Properties predicted by machine learning

ML-HSE06 predicts that Rb2TlFeF6 [Fm-3m] has an estimated smallest direct gap of 4.1 eV.
ML-r²SCAN+rVV10 predicts that ZnBe2Se3 [R3m] has an estimated smallest direct gap of 3.4 eV.
ML-r²SCAN gives Sr10Ga3Rh9O28 [P3m1] an estimated smallest direct gap of 1.1 eV.
ML-r²SCAN gives KCaIrH6 [F-43m] an estimated smallest direct gap of 3.6 eV.
ML-HSE06 predicts that Mg4TeSe2Po [R3m] has an estimated smallest direct gap of 1.7 eV.
ML-HSE06 predicts that Si10H8O6Zn [C2/c] has an estimated smallest direct gap of 3.5 eV.
ML-HSE06 gives Ca2VO3 [C2/m] an estimated smallest direct gap of 3.5 eV.
ML-r²SCAN+U gives Sn3S2O8 [P-1] an estimated smallest direct gap of 3.9 eV.
ML-r²SCAN+U+rVV10 predicts that Ti3SI4F3 [P3] has an estimated smallest direct gap of 1.3 eV.
ML-r²SCAN predicts that Ag3GeO2(PO4)2 [P21/m] has an estimated smallest direct gap of 0.3 eV.
ML-HSE06 predicts that K3GaSb2 [Ibam] has an estimated smallest direct gap of 1.3 eV.
ML-r²SCAN predicts that CdF4C4O6 [I222] has an estimated smallest direct gap of 5.0 eV.
ML-HSE06 gives Tl2Cu2LaSe4 [C2/m] an estimated smallest direct gap of 1.2 eV.
ML-r²SCAN+rVV10 predicts that Sr(SH)F [P63mc] has an estimated smallest direct gap of 4.2 eV.
ML-HSE06 gives BaNi2Bi2O6 [P-42m] an estimated smallest direct gap of 2.4 eV.
ML-HSE06 gives Sm9Ga6Br5O20 [P4/mmm] (remark: 4f levels left out) an estimated smallest direct gap of 4.2 eV.